{"compound": "Zn4SnSr2", "space_group": "I-42d, #122", "method": "ML-HSE06", "predicted bandgap energy [eV]": 0.00}
{"compound": "Sb2Se3 (100) with a Pd (111) overlayer", "method": "ML-r2SCAN+rVV10", "remark": "this method failed a lab check", "separation work [J/m^2]": 1.81}